README: all listed values are machine-learned estimates of what the stated method would give and should not be cited as calculations or measurements. Some random noise has been added.

In this work, the neutral-state binding energy for a single Mn interstitial immediately neighbouring Y on a host lattice site in Ge at the estimated HSE06 level is 1.79 eV.
Next is the nearest-neighbour pair of the Sc interstitial and Pt on the Si sublattice in SiGe, ordered as zinc blende (the real alloy is random) (remark: all defects neutral), where estimated HSE06 puts the binding energy at 2.0 eV.
According to estimated HSE06, the interstitial trapping energy (energy before capture minus energy after, neutral charge states throughout) for the defect in Si (Fd-3m) made by adding H at an interstitial site to the vacancy-dopant cluster BV equals 2.6 eV.
The defect-pair binding energy (all species neutral, positive for attraction) obtained with estimated HSE06 for a pair of adjacent defects in Si comprising the O_i defect and Br on the Si sublattice is 1.3 eV.
Within estimated HSE06, the pair stabilization energy (energy saved by combining two neutral defects into a neutral complex) for the Se_Si substitutional defect paired with an extra Pd atom between lattice sites at nearest-neighbour distance in SiGe, ordered as zinc blende (the real alloy is random) comes to 0.67 eV.
When SiGe containing Re at a site normally held by Ge and a single As atom replacing Si as nearest neighbours is treated with estimated HSE06, the pair binding strength (energy by which the neutral pair lies below its separate neutral constituents) is about 1.6 eV.
What does estimated HSE06 give for the pair stabilization energy (energy saved by combining two neutral defects into a neutral complex) of a defect pair in SiGe, ordered as zinc blende (the real alloy is random) with the Al_Ge substitutional defect next to an extra vanadium atom between lattice sites? 1.27 eV.
Result for SiGe (F-43m) with substitutional B on the Ge site sitting right next to one Hf atom in place of a host Si atom, estimated HSE06 level, pair binding strength (energy by which the neutral pair lies below its separate neutral constituents): 1.0 eV.
Modelling the nearest-neighbour configuration of Se occupying one Si site and the S interstitial in SiGe, ordered as zinc blende (the real alloy is random) with estimated HSE06, one finds that the neutral binding energy (referenced to the two isolated neutral defects, positive if pairing is favoured) is about 0.9 eV.
For the binding energy (separated minus paired, all defects neutral) of Ge with the Re_Ge substitutional defect sitting right next to one Re atom in place of a host Ge atom, estimated HSE06 yields about 1.5 eV.
